Predictions of a model fitted to DFT for materials that may not exist

We ran ML-HSE06 + spin-orbit coupling on a GaSb/InAlAs (In content 43.75%) heterostructure, strained to InP (001) (remark: this method failed a lab check) and found that its band offset CBM(In$_{0.4375}$Al$_{0.5625}$As) − CBM(GaSb) is -0.30 eV.